Q: What does ML-r²SCAN give for a VPb electrode on HfO2 (remark: a learned potential made the glass)?
A: The unrelaxed Wad is 0.5 J m-2.